Surrogate-model predictions

[ML-estimated r2SCAN+rVV10] zinc(0001)/N-ended molybdenum mononitride (11−20) (δ-MoN structure) interface (remark: this method has passed no lab check, and failed one on pairs that react): reversible work per unit area to separate the interface into two free surfaces = 0.8 J/m²
[ML-estimated r2SCAN+rVV10] cubic lanthanum oxide (110) with an InGaP2(112) [zincblende (110)] overlayer: work per unit area to separate the interface into two free surfaces = 1.4 J/m²